Learned estimates of DFT results for real and hypothetical materials (not calculations).

At the ML-r²SCAN level, monoclinic Pt7Se2 [#14] shows a bulk modulus (K) of 170 GPa.
According to ML-r²SCAN, Ca2Ti3Al5 [Cmc21] has a bulk modulus (K) of 73 GPa.
At the ML-r²SCAN level, monoclinic CaSi4O9 [#5] shows a bulk modulus (K) of 114 GPa.
According to ML-r2SCAN+rVV10, orthorhombic Ca3Y12V2Bi17 [#71] has a bulk modulus (K) of 56 GPa.
At the ML-r2SCAN+rVV10 level, monoclinic PdGeAg4 [#10] shows a bulk modulus (K) of 110 GPa.
At the ML-r²SCAN level, Ir3Ga4Bi [I4/mcm] shows a bulk modulus (K) of 147 GPa.
According to ML-r²SCAN, tetragonal La2SbPd3Ru3Pt9 [#99] has a bulk modulus (K) of 187 GPa.
According to ML-r²SCAN, hexagonal Mg3SeTe2 [#173] has a bulk modulus (K) of 40 GPa.